Estimated by a model fitted to DFT

diamond, Cu_i defect directly beside Be on the C sublattice / estimated HSE06 / binding energy for Be_C(0) + Cu_i(+1) → Be_C–Cu_i(+1): 2.66 eV
α-Al2O3, Co_i, q = +2 / ML-HSE06 / rate-limiting migration barrier: 3.1 eV
zinc-blende ZnS (space group F-43m), complex of substitutional carbon on the zinc sublattice and substitutional niobium on the zinc sublattice / ML-predicted HSE06 (remark: shallow levels aren't counted) / 0/-1 level relative to the VBM: 2.41 eV
α-quartz SiO2, Mg at a site normally held by Si in the first coordination shell of a single Be atom replacing Si / surrogate HSE06 / energy released by the reaction Be_Si(-1) + Mg_Si(-2) → Be_Si–Mg_Si(-3): -0.77 eV
orthorhombic Si2N2O, nearest-neighbor pair of interstitial Li and an As_Si substitution / ML-predicted HSE06 (remark: shallow levels aren't counted) / +2/0 thermodynamic level (from VBM): 2.66 eV
zinc-blende ZnTe, nearest-neighbor pair of a Cu interstitial and interstitial Be / surrogate HSE06 / binding energy with the Fermi level at the valence band's top: -0.49 eV
β-Si3N4, interstitial Sb, q = -1 / surrogate HSE06 / migration barrier: 0.21 eV
rock-salt MgO, one Cr atom in an interstitial position and Ga substituting for O side by side / ML-predicted HSE06 (remark: shallow levels aren't counted) / charge transition level (0/-1) below the conduction band minimum: 0.98 eV
AlN, Hf atom at an interstitial site with charge +4, wurtzite / surrogate r2SCAN / hopping barrier for long-range diffusion: 1.87 eV
3C-SiC, Hf_i with charge +2 / estimated HSE06 / migration barrier: 1.98 eV
monoclinic ZrO2, Be at an interstitial site in the first coordination shell of one F atom in an interstitial position / surrogate HSE06 / binding energy of the complex formed via Be_i(0) + F_i(-1) → Be_i–F_i(-1): 0.35 eV
crystalline InGaZnO4, with Ga and Zn ordered in rows, nearest-neighbour pair of one F atom in an interstitial position and Be occupying one In site / ML-predicted HSE06 / binding energy (positive if they attract) (between neutral defects): 1.28 eV
monoclinic HfO2, nearest-neighbor pair of a Be interstitial and Fe at a Hf site / surrogate HSE06 (remark: shallow levels aren't counted) / transition level below conduction band (+2/+1): 5.15 eV
orthorhombic YF3, Sn_int [+4] / ML-estimated HSE06 / migration barrier: 2.14 eV
wurtzite BeO, single Ti atom replacing Be paired with W on the Be sublattice at nearest-neighbour distance / ML-HSE06 / energy released by the reaction Ti_Be(+1) + W_Be(+2) → Ti_Be–W_Be(+3): -1.21 eV
HfZrO4 (space group Pc), I-on-O substitution with a single In atom replacing Zr as its nearest neighbour, an ordered alloy / ML-estimated HSE06 (remark: shallow levels aren't counted) / energy of the +4/+2 transition below the conduction band bottom: 4.79 eV